Machine-learning estimates, not calculations

1. cubic TbHg(100)/hexagonal BaAg₅(112̄1) stack: ML-estimated r²SCAN+rVV10 work of separation per unit area 2.2 J/m2